We used a machine-learned model to estimate what the named method would give for every value below; these are not calculations or measurements. Some random noise has been added.

Entry for the Cu interstitial at the junction of amorphous Y2O3 and SiGe(001) (remark: an idealized interface; a learned potential made the glass): ML-r2SCAN interfacial segregation energy (energy at the preferred interface site, taking the semiconductor interior as zero) = -0.4 eV.
The ML-HSE06 value of the pairwise binding energy for silicon containing Mn on a host lattice site and substitutional Br as nearest neighbours (remark: all defects neutral) is about 2.21 eV.
The ML-HSE06 defect-pair binding energy for an interstitial Cr atom adjacent to one W atom in an interstitial position in Ge (remark: all defects neutral) is 1.82 eV.
If you need the energy of segregation (dopant at the optimal interface site minus dopant in the semiconductor) for PtGe2 on Si(110) with Se occupying one Si site at the interface (remark: an idealized interface), ML-r2SCAN gives about -2.36 eV.
The entry for monolayer MoTe2 with a single Mn atom replacing Te sitting right next to a single Be atom replacing Te records the ML-HSE06 neutral-pair binding energy (positive when the pair is more stable than its separate neutral parts) as about 1.1 eV.
The trapping energy (energy released when the neutral cluster binds one more neutral interstitial) that ML-HSE06 assigns to Au at an interstitial site held at the vacancy-dopant cluster Al3V in Ge is 4.6 eV.
This section concerns an extra Ru atom between lattice sites and Ru on the Si sublattice in adjacent positions in the silicon lattice, whose neutral-pair binding energy in ML-HSE06 is about 2.0 eV.
According to ML-r2SCAN, the best-site segregation energy (interface minus semiconductor interior) for a substitutional S atom at the interface between Cd and Si(001) (remark: an idealized interface) equals -2.98 eV.
We report the ML-r2SCAN relaxed work of separation (cost per unit area of detaching the film, with the impurity on the more favourable face) for a film of Rh(001) on ZnGa2O4(001) (spinel structure) with 5.8e14 atoms/cm² of H at the interface (remark: not checked against measurements) as 0.71 J/m2.
If ML-HSE06 is used for a defect pair in monolayer MoTe2 with Zn substituting for Te next to one Al atom adsorbed on the sheet, the resulting pair binding strength (energy by which the neutral pair lies below its separate neutral constituents) is about 1.2 eV.
Method: ML-r2SCAN; property: energy of segregation (dopant at the optimal interface site minus dopant in the semiconductor); structure: the OsO2/SiGe(001) interface with one Co atom in an interstitial position (remark: an idealized interface); value: -1.2 eV.
ML-r2SCAN predicts the energy of segregation (dopant at the optimal interface site minus dopant in the semiconductor) for Si at a site normally held by Ge where Gd3Si5 meets Ge(111) (remark: an idealized interface) to be 0.21 eV.
Note on a pair of adjacent defects in Ge (Fd-3m) comprising an extra Zn atom between lattice sites and a single Si atom replacing Ge: pair dissociation energy (energy needed to split the neutral pair into isolated neutral defects) with ML-HSE06 is 0.4 eV.
The relaxed film-substrate work of separation that ML-r2SCAN assigns to WB(112) (α-MoB structure) covered first with S at a coverage of 0.33 ML and then with Cr(110) (remark: not checked against measurements) is 1.9 J/m².
Q: What is the ML-HSE06 neutral complex binding energy for an interstitial Pt atom directly beside W substituting for Zr in ZrSiO4? A: 4.34 eV.
The ML-r2SCAN result for the interface segregation energy (lowest-energy interface site minus semiconductor bulk site) of the Na interstitial at the interface of Ge(001) with an overlayer of Hf5Si3 (remark: an idealized interface) is about -1.2 eV.
Modelling a defect pair in orthorhombic Si2N2O with substitutional Zn on the Si site next to a vacancy on the N sublattice with ML-HSE06, one finds that the neutral-pair binding energy (positive when the pair is more stable than its separate neutral parts) is 3.9 eV.
According to ML-HSE06, the full dissociation energy (cost of separating the cluster into a vacancy and individual dopants, all neutral) for the vacancy-dopant cluster Al2SnV in silicon equals about 3.2 eV.
